Neural-network predictions for possibly hypothetical materials

We ran ML-r²SCAN with HSE06 band edges on a Te-on-In antisite (TeIn) in In₃AsTe₃ (I4̄3m) (remark: further charges may be stable) and found that its (0/1−) thermodynamic transition level above the valence band edge is 0.59 eV.
When As on S's site in SrCu4S3 (Cmcm) is calculated with ML-HSE06 (remark: further charges may be stable), the (0/1−) thermodynamic transition level above the valence band edge is 0.08 eV.
We ran ML-HSE06 on Ni on Mg's site in Mg5ZnO6 (C2/m) (remark: further charges may be stable) and found that its (0/1−) thermodynamic transition level above the valence band edge is 4.78 eV.
When N incorporated on the O sublattice (NO) in MgZn₇O₈ (P3m1) is calculated with ML-r²SCAN with HSE06 band edges (remark: further charges may be stable), the (0/1−) thermodynamic transition level above the valence band edge is 1.66 eV.